Estimates from a network trained on simulations for materials that may not exist (not calculations)

film of palladium(111) on potassium bromide (110) (rock salt structure)
functional: ML-r2SCAN+rVV10
remark: this method failed a lab check
work of adhesion (at most twice the metal's surface energy): 0.64 J/m²

film of copper(001) on aluminum fluoride (01−12) (rhombohedral trifluoride structure)
functional: ML-r2SCAN+rVV10
remark: this method failed a lab check
work of adhesion (at most twice the metal's surface energy): 0.415 J/m²

film of lead(001) on osmium diboride (210) (ruthenium diboride structure)
functional: ML-r2SCAN+rVV10
remark: this method failed a lab check
work of adhesion (at most twice the metal's surface energy): 0.93 J/m²

film of AgMg(110) on titanium monoboride (101) (FeB structure)
functional: ML-r2SCAN+rVV10
remark: this method failed a lab check
work of adhesion (at most twice the metal's surface energy): 2.15 J/m²

film of calcium(001) on tellurium dioxide (101) (paratellurite structure)
functional: ML-r2SCAN+rVV10
remark: this method failed a lab check
work of adhesion (at most twice the metal's surface energy): 1.09 J/m²

film of antimony(0001) on Al-terminated Ti₂AlC(0001) (211 MAX structure)
functional: ML-r2SCAN+rVV10
remark: this method failed a lab check
work of adhesion (at most twice the metal's surface energy): 0.58 J/m²

film of platinum(001) on Si-terminated pentatungsten trisilicide (110) (W5Si3 structure)
functional: ML-r2SCAN+rVV10
remark: this method failed a lab check
work of adhesion (at most twice the metal's surface energy): 4.36 J/m²

Os(0001) on MgAl2O4(001) (spinel structure)
functional: ML-r2SCAN+rVV10
remark: this method failed a lab check
work of adhesion (at most twice the metal's surface energy): 0.88 J/m²

Li(110) on Mo2N(001) (anti-anatase structure)
functional: ML-r2SCAN+rVV10
remark: this method failed a lab check
work of adhesion (at most twice the metal's surface energy): 1.08 J/m²

film of tin(100) on diniobium carbide (01−11) (anti-CdI2 structure)
functional: ML-r2SCAN+rVV10
remark: this method failed a lab check
work of adhesion (at most twice the metal's surface energy): 1.17 J/m²

film of rhodium(001) on lithium aluminate (100) (γ-LiAlO2 structure)
functional: ML-r2SCAN+rVV10
remark: this method failed a lab check
work of adhesion (at most twice the metal's surface energy): 0.87 J/m²

film of palladium(001) on platinum silicide (210) (MnP structure)
functional: ML-r2SCAN+rVV10
remark: this method failed a lab check
work of adhesion (at most twice the metal's surface energy): 3.73 J/m²

film of AgMg(110) on strontium molybdate (001) (scheelite structure)
functional: ML-r2SCAN+rVV10
remark: this method failed a lab check
work of adhesion (at most twice the metal's surface energy): 0.75 J/m²

film of Cu₃Au(111) on magnesium silicon nitride (100) (β-NaFeO2 structure)
functional: ML-r2SCAN+rVV10
remark: this method failed a lab check
work of adhesion (at most twice the metal's surface energy): 1.75 J/m²

film of CuPd(110) on zirconium carbide (110) (rock salt structure)
functional: ML-r2SCAN+rVV10
remark: this method failed a lab check
work of adhesion (at most twice the metal's surface energy): 3.65 J/m²

film of CuAu(101) on tantalum pentoxide (111) (B-type pentoxide structure)
functional: ML-r2SCAN+rVV10
remark: this method failed a lab check
work of adhesion (at most twice the metal's surface energy): 0.75 J/m²

film of scandium(0001) on Zr-terminated strontium zirconate (101) (orthorhombic perovskite structure)
functional: ML-r2SCAN+rVV10
remark: this method failed a lab check
work of adhesion (at most twice the metal's surface energy): 2.22 J/m²

Ni(001) on Mo-ended MoB2(0001) (rhombohedral MoB2 structure)
functional: ML-r2SCAN+rVV10
remark: this method failed a lab check
work of adhesion (at most twice the metal's surface energy): 5.3 J/m²

film of ruthenium(0001) on aluminum fluoride (10−10) (rhombohedral trifluoride structure)
functional: ML-r2SCAN+rVV10
remark: this method failed a lab check
work of adhesion (at most twice the metal's surface energy): 0.394 J/m²

Ni(001) on B-ended ZrB2(0001) (aluminium diboride structure)
functional: ML-r2SCAN+rVV10
remark: this method failed a lab check
work of adhesion (at most twice the metal's surface energy): 5.6 J/m²

film of iridium(111) on tantalum monoboride (101) (CrB structure)
functional: ML-r2SCAN+rVV10
remark: this method failed a lab check
work of adhesion (at most twice the metal's surface energy): 4.92 J/m²

film of chromium(110) on lead(II) oxide (001) (litharge structure)
functional: ML-r2SCAN+rVV10
remark: this method failed a lab check
work of adhesion (at most twice the metal's surface energy): 0.93 J/m²

film of magnesium(0001) on Ti-terminated titanium silicon carbide (0001) (312 MAX structure)
functional: ML-r2SCAN+rVV10
remark: this method failed a lab check
work of adhesion (at most twice the metal's surface energy): 1.35 J/m²

film of cobalt aluminide (110) on silica(110) (rutile structure)
functional: ML-r2SCAN+rVV10
remark: this method failed a lab check
work of adhesion (at most twice the metal's surface energy): 1.10 J/m²

film of zinc(0001) on hafnium nitride (110) (rock salt structure)
functional: ML-r2SCAN+rVV10
remark: this method failed a lab check
work of adhesion (at most twice the metal's surface energy): 1.16 J/m²

film of CuZn(110) on Ti-terminated titanium aluminum carbide 312 (0001) (312 MAX structure)
functional: ML-r2SCAN+rVV10
remark: this method failed a lab check
work of adhesion (at most twice the metal's surface energy): 3.21 J/m²

Ag(111) on GeO2(110) (rutile structure)
functional: ML-r2SCAN+rVV10
remark: this method failed a lab check
work of adhesion (at most twice the metal's surface energy): 1.00 J/m²

film of gold(111) on zirconium carbide (001) (rock salt structure)
functional: ML-r2SCAN+rVV10
remark: this method failed a lab check
work of adhesion (at most twice the metal's surface energy): 1.96 J/m²

Zn(0001) on Hf-ended HfB2(0001) (aluminium diboride structure)
functional: ML-r2SCAN+rVV10
remark: this method failed a lab check
work of adhesion (at most twice the metal's surface energy): 1.15 J/m²

Ca(111) on IrO2(110) (rutile structure)
functional: ML-r2SCAN+rVV10
remark: this method failed a lab check
work of adhesion (at most twice the metal's surface energy): 1.25 J/m²

film of Cu₃Au(111) on niobium carbide (001) (rock salt structure)
functional: ML-r2SCAN+rVV10
remark: this method failed a lab check
work of adhesion (at most twice the metal's surface energy): 2.16 J/m²

film of titanium aluminide (101) on indium oxide (110) (bixbyite structure)
functional: ML-r2SCAN+rVV10
remark: this method failed a lab check
work of adhesion (at most twice the metal's surface energy): 2.70 J/m²